# ML estimates for real and hypothetical materials (not first-principles results)

Cu1 Mg14 Ni1 O16 in P4/mmm, No. 123 by ML-HSE06 -> electronic polarisability 30.5 Å³ per formula unit
Al1 Ga1 Se3 in Cm, No. 8 by ML-r²SCAN -> electronic polarisability 18.6 Å³ per formula unit
muriate of potash in Pm-3m, No. 221 by ML-HSE06 -> electronic polarisability 4.27 Å³ per formula unit
Eu1 Ge1 K2 Se5 in P21/c, No. 14 by ML-HSE06 -> electronic polarisability 34.2 Å³ per formula unit
Nb2 Ni1 O10 Se2 in P-1, No. 2 by ML-r²SCAN+U and HSE06 -> electronic polarisability 24.4 Å³ per formula unit
Mo2 O9 Zn3 in P-1, No. 2 by ML-r²SCAN and PBEsol+U -> electronic polarisability 22.2 Å³ per formula unit
Pr2SiO5 in P21/c by ML-HSE06 -> electronic polarisability 12.2 Å³ per formula unit
Cs4 K2 O8 Si2 Zn1 in P42/mnm, No. 136 by ML-HSE06 -> electronic polarisability 27.8 Å³ per formula unit